Surrogate-model predictions

At the surrogate r²SCAN+rVV10 level, L12 HfIr3(111) on hexagonal Ru(0001) shows a work of separation W_sep of 6.1 J m⁻².
At the surrogate r²SCAN+rVV10 level, P4/mbm Nb3B2(110) on Pm-3m ScPt3(110) shows a work of separation W_sep of 5.08 J m⁻².